Approximate values from a learned model for materials that may not exist (not calculations)

ML-r2SCAN+rVV10 shifted to the HSE06 gap run on C₈H₁₄Br₂Sb₂O₂ (P2₁/c, #14) finished: birefringence Δn at 589 nm = 0.240
ML-r2SCAN shifted to the HSE06 gap run on K₂BiMoO₄(PO₄) (Ibca, #73) finished: birefringence Δn at 589 nm = 0.033
ML-r2SCAN shifted to the HSE06 gap run on Cu8GeS6 (Pmn21) finished: birefringence Δn at 589 nm = 0.098
ML-r2SCAN shifted to the HSE06 gap run on Ti2GeO6 (Ibam) finished: birefringence Δn at 589 nm = 0.033
ML-r2SCAN+rVV10 shifted to the HSE06 gap run on FrAlPo2 (C2/c) finished: birefringence Δn at 589 nm = 0.205
ML-r2SCAN shifted to the HSE06 gap run on Th(SO₃)₂ (P2₁/c, #14) finished: birefringence Δn at 589 nm = 0.083
ML-r2SCAN+rVV10 shifted to the HSE06 gap run on NaInSnS₄ (I4̄, #82) finished: birefringence Δn at 589 nm = 0.086
ML-r2SCAN shifted to the HSE06 gap run on Sm2GdIn3H18 (Amm2) finished: birefringence Δn at 589 nm = 0.056
ML-r2SCAN+rVV10 shifted to the HSE06 gap run on Cs2YAcS4 (P2/m) finished: birefringence Δn at 589 nm = 0.085
ML-r2SCAN+rVV10 shifted to the HSE06 gap run on Tl₂Sr₂US₆ (C2/m, #12) finished: birefringence Δn at 589 nm = 0.170
ML-r2SCAN shifted to the HSE06 gap run on Ge₂AsPO (P2₁, #4) finished: birefringence Δn at 589 nm = 0.58
ML-r2SCAN shifted to the HSE06 gap run on Hf₇AsO₁₆ (P6₃/m, #176) finished: birefringence Δn at 589 nm = 0.149
ML-r2SCAN+rVV10 shifted to the HSE06 gap run on Tl₂SiSe₂Te (C2/m, #12) finished: birefringence Δn at 589 nm = 0.53
ML-r2SCAN shifted to the HSE06 gap run on Nd₃BeInS₇ (Cm, #8) finished: birefringence Δn at 589 nm = 0.052
ML-r2SCAN+rVV10 shifted to the HSE06 gap run on Rb₂TcBr₅F (I4mm, #107) finished: birefringence Δn at 589 nm = 0.150
ML-r2SCAN shifted to the HSE06 gap run on CaSbO₂I (Cmcm, #63) finished: birefringence Δn at 589 nm = 0.115
ML-r2SCAN+rVV10 shifted to the HSE06 gap run on C5Cl12Pd2S (C2/c) finished: birefringence Δn at 589 nm = 0.34
ML-r2SCAN+rVV10 shifted to the HSE06 gap run on sodium cyanamide (Na₂CN₂) (P1̄, #2) finished: birefringence Δn at 589 nm = 0.49
ML-r2SCAN+rVV10 shifted to the HSE06 gap run on strontium thioindate (SrIn₂S₄) (Fddd, #70) finished: birefringence Δn at 589 nm = 0.160
ML-r2SCAN+rVV10 shifted to the HSE06 gap run on C₄H₇CdV₃O₆Se (Cm, #8) finished: birefringence Δn at 589 nm = 0.32
ML-r2SCAN shifted to the HSE06 gap run on Ba3PF3 (P21/m) finished: birefringence Δn at 589 nm = 0.32
ML-r2SCAN shifted to the HSE06 gap run on RbKHgF₆ (P3m1, #156) finished: birefringence Δn at 589 nm = 0.187
ML-r2SCAN shifted to the HSE06 gap run on Li₂MgSe₂ (P3̄m1, #164) finished: birefringence Δn at 589 nm = 0.0131
ML-r2SCAN+rVV10 shifted to the HSE06 gap run on ordered TlI₀.₈Cl₀.₂ (R32, #155) finished: birefringence Δn at 589 nm = 0.0139